# Properties predicted by machine learning for materials that may not exist

ML-r2SCAN+rVV10, without spin-orbit coupling, over all directions run on MgTiO₃ (space group R3̄) finished: electron effective mass = 6 electron masses
ML-r2SCAN+U+rVV10 run on LiMnBr₄ (space group P2/m) finished: formation energy = -1.1 eV per atom
ML-r2SCAN run on SrHgF₄ (space group P3₁12) (remark: without LO-TO splitting) finished: highest zone-center phonon = 394 cm⁻¹
ML-r2SCAN+rVV10 run on a-Al–Si–O–N (29 at.% Al, 12.4 at.% Si, 38.6 at.% O and 19.9 at.% N) (remark: a learned potential made the glass) finished: Young's modulus = 174 GPa
ML-r2SCAN run on Ca5As4O15 (space group P321), (10-13) surface finished: surface energy = 0.9 J/m²
ML-r2SCAN run on V₄ZnInC₂ (space group P6̄m2) finished: shear modulus = 111 GPa
ML-evGW0 run on Zn₂CdS₃ (space group Cc) finished: estimated band gap = 3.3 eV
ML-HSE06 with spin-orbit coupling where it matters, over all directions run on MgGeAsP (space group I2₁2₁2₁), carriers: electrons finished: electron effective mass = 0.3 electron masses